Surrogate-model predictions

At the surrogate HSE06 level, substitutional Ti on the Al site next to Ni at an interstitial site in alpha-aluminum oxide (remark: shallow levels aren't counted) shows a charge-state transition level (+3/+2) referenced to the VBM of 2.2 eV. At the surrogate HSE06 level, substitutional Sn on the Si site next to substitutional Sn on the Si site in alpha-quartz silica (remark: shallow levels aren't counted) shows a charge-state transition level (−1/−2) referenced to the VBM of 6.69 eV.